Wherever a method is named below, the value is a machine-learned estimate of what it would give, not a calculation or measurement. Some random noise has been added.

If ML-DFT-r2SCAN is used for boron occupying one Si site at an interface site in the Y0.8Al0.2O1.5/Si(001) stack (remark: an idealized interface; a learned potential made the glass), the resulting segregation energy (final minus initial energy as the dopant leaves the semiconductor interior for the best interface site) is -0.5 eV.
In the ML-DFT-r2SCAN description of interstitial niobium at the interface between Mo3Si and Ge(110) (remark: an idealized interface), the segregation energy (minimum dopant energy over interface sites minus its energy within the semiconductor) is -3.3 eV.
Evaluating the segregation energy per atom (most stable interface position minus a position inside the semiconductor) for silver at an interstitial site at the interface that Si(110) forms with Hf5Ge3 (Mn5Si3 type) (remark: an idealized interface) with ML-DFT-r2SCAN gives -2.67 eV.
According to ML-DFT-r2SCAN, the interface segregation energy for a single sulfur atom replacing Ge at the Yb3Ge5/Ge(111) interface (remark: an idealized interface) equals -1.8 eV.
The ML-DFT-r2SCAN result for the interface segregation energy of an interface between TiAl2 (relaxed from COD 1528043) and Si(110) containing the scandium interstitial (remark: an idealized interface) is -2.6 eV.
The ML-DFT-r2SCAN result for the interface segregation energy (referenced to the dopant inside the semiconductor, negative if the best interface site attracts it) of an interface between Ru (hcp) and Ge(001) containing a single palladium interstitial (remark: an idealized interface) is about -1.87 eV.
Turning to substitutional selenium at the Pt/Si(001) interface (remark: an idealized interface), the ML-DFT-r2SCAN bulk-to-interface transfer energy (dopant energy at the best interface site minus that in the semiconductor) amounts to -2.29 eV.
For the dopant segregation energy (positive if the dopant prefers the semiconductor interior to every interface site) for gallium substituting for Si placed at the RhGa (relaxed from COD 1540930)-on-Si(111) interface (remark: an idealized interface), the ML-DFT-r2SCAN value is -1.1 eV.
System: a substitutional boron atom at the interface between YRh2 and Si(001) (remark: an idealized interface); functional: ML-DFT-r2SCAN; solute segregation energy (energy with the dopant at its preferred interface site less that with it in the semiconductor): about -0.69 eV.
The short answer is that the ML-DFT-r2SCAN segregation energy (best interface site versus semiconductor bulk, negative values favour pile-up) for the As_Si substitutional defect at the interface of SiGe(110) with an overlayer of Sc (remark: an idealized interface) is -1.9 eV.
Based on ML-DFT-r2SCAN, the segregation energy (energy change on moving the dopant from inside the semiconductor to its most stable interface site) for the Ba0.8La0.2O1.1/Si(001) heterointerface hosting the Ta_i defect (remark: an idealized interface; a learned potential made the glass) is estimated at 0.0 eV.
Modelling one silver atom in an interstitial position at the interface that Si(111) forms with ErS (remark: an idealized interface) with ML-DFT-r2SCAN, one finds that the segregation energy (minimum dopant energy over interface sites minus its energy within the semiconductor) is about -3.2 eV.
